Estimates for ideal, clean interfaces

Task: estimate the ML-predicted r²SCAN+rVV10 result for hexagonal FeSn(20-21) covered by Mn5Si3-type Y5Si3(10-10).
Answer: work of separation (WoS) 2.54 J m-2